These calculated values have been blurred a little, so none is exact

| compound | symmetry | case | method | remark | result |
|---|---|---|---|---|---|
| ferroelectric orthorhombic HfO₂ | - | C–Mg defect pair (C(O)–Mg(Hf)) | approximate hybrid DFT (HSE06) | - | (2+/+) CTL above the VBM 3.56 eV |
| alpha-GaN | - | Be–In defect pair (Be(Ga)–In(Ga)) | approximate hybrid DFT (HSE06) | - | acceptor ionization energy (0/−) -0.27 eV |
| diamond cubic Si | - | Pt–Se defect pair (Pt(Si)–Se(Si)) | approximate hybrid DFT (HSE06) | - | (2+/+) CTL above the VBM -0.18 eV |
| C-type Y₂O₃ | - | Zr–vacancy defect pair (Zr(Y)–V(O)) | approximate hybrid DFT (HSE06) | - | (−/2−) CTL above the VBM 5.62 eV |
| 4H-SiC | P6₃mc | C–O defect pair (Cᵢ–Oᵢ) | approximate hybrid DFT (HSE06) | - | (−/2−) CTL above the VBM 2.66 eV |
| beta-Ga₂O₃ | C2/m | Fe–Li defect pair (Fe(Ga)–Li(Ga)) | approximate hybrid DFT (HSE06) | - | (−/2−) CTL above the VBM 1.55 eV |
| zinc blende SiGe | - | vacancy–F defect pair (V(Si)–Fᵢ), atomically ordered alloy | approximate hybrid DFT (HSE06) | v_Si–F_i(+1) can rearrange into a lower defect; v_Si–F_i(0) can rearrange into a lower defect | (+/0) CTL above the VBM -0.18 eV |
| beta-Si₃N₄ | P6₃/m | Hf dopant on a Si site (Hf(Si)) | approximate hybrid DFT (HSE06) | some electrons of Hf_Si(-2) may be the host's own | (−/2−) CTL above the VBM 5.58 eV |
| 2H-WSe2 | P63/mmc | N on Se's site | approximate hybrid DFT (HSE06) | - | acceptor ionization energy (0/−) 0.19 eV |
| wurtzite ZnO | - | Cu–In defect pair (Cu(Zn)–In(Zn)) | approximate hybrid DFT (HSE06) | - | (+/0) CTL above the VBM 3 eV |
| monoclinic InGaZnO₄ | P2/m | W–vacancy defect pair (W(In)–V(Ga)), atomically ordered alloy | approximate hybrid DFT (HSE06) | W_In–v_Ga can rearrange into a lower defect | (2+/+) CTL above the VBM 0.07 eV |
| α-Al2O3 | R-3c | F on O's site next to Zr on Al's site | approximate hybrid DFT (HSE06) | - | acceptor ionization energy (0/−) 6.21 eV |